These calculated values have been blurred a little, so none is exact.

For the complex formed by a vacancy on the oxygen sublattice and lithium on the gallium site in β-Ga2O3, approximate PBE0 gives the (+2/+1) thermodynamic transition level above the valence band edge as 0.5 eV.
For the complex formed by titanium on the silicon site and carbon on the nitrogen site in β-Si3N4, the (+1/0) thermodynamic transition level above the valence band edge at the approximate r²SCAN level of theory is about 0.3 eV.
The approximate r²SCAN (+2/+1) thermodynamic transition level above the valence band edge for the complex formed by tellurium on a lattice site and arsenic on a lattice site in c-Si is -0.41 eV.
Turning to the complex formed by a vacancy on the gallium sublattice and silicon on the gallium site in monoclinic Ga2O3 (remark: Si_Ga–v_Ga(+2) can rearrange into a lower defect; the host may rearrange around Si_Ga–v_Ga(+2); the host may rearrange around Si_Ga–v_Ga(+1); Si_Ga–v_Ga can rearrange into a lower defect), the approximate PBE0 (+2/+1) thermodynamic transition level above the valence band edge amounts to 0.74 eV.
Entry for the complex formed by a vacancy on the oxygen sublattice and tungsten on the hafnium site in ZrHfO4 (Pc, modeled as an ordered alloy): approximate r²SCAN (+3/+2) thermodynamic transition level above the valence band edge = 2.9 eV.
For a system consisting of Mg on Si's site next to interstitial O in β-Si3N4 (P63/m) (remark: Mg_Si–O_i(0) can rearrange into a lower defect; Mg_Si–O_i can rearrange into a lower defect), the approximate PBE0 acceptor ionization energy (0/−1) is about 1.52 eV.
For the complex formed by a vacancy on the oxygen sublattice and nitrogen on the oxygen site in alpha-Al2O3, approximate PBE0 gives the acceptor ionization energy (0/−1) as 5.1 eV.
In approximate HSE06, the (+1/0) thermodynamic transition level above the valence band edge associated with the complex formed by a hydrogen interstitial and a vacancy on the tin sublattice in rutile SnO2 (remark: v_Sn–H_i(+1) can rearrange into a lower defect; the host may rearrange around v_Sn–H_i(+1); the host may rearrange around v_Sn–H_i(0); v_Sn–H_i can rearrange into a lower defect) is about 1.0 eV.
The (+1/0) thermodynamic transition level above the valence band edge for the complex formed by germanium on the aluminum site and calcium on the aluminum site in w-AlN, according to approximate r²SCAN, is 0.12 eV.
The approximate r²SCAN value of the (−2/−3) thermodynamic transition level above the valence band edge for the complex formed by a vacancy on the molybdenum sublattice and chlorine on the sulfur site in 2H-MoS2 (P63/mmc) (remark: Cl_S–v_Mo(-3) may not be converged) is 1.0 eV.
For reference, the approximate HSE06 (+2/+1) thermodynamic transition level above the valence band edge for the complex formed by a fluorine interstitial and gold on a lattice site in diamond cubic Si is 0.0 eV.
The approximate r²SCAN (+1/0) thermodynamic transition level above the valence band edge for Cl on O's site next to a vacancy of Al in α-Al2O3 (R-3c) (remark: Cl_O–v_Al can rearrange into a lower defect) is 0.81 eV.
Note on the complex formed by zirconium on the lanthanum site and silicon on the lanthanum site in A-type La2O3 (remark: the host may rearrange around Si_La–Zr_La(0)): (+2/0) thermodynamic transition level above the valence band edge with approximate HSE06 is about 4.4 eV.
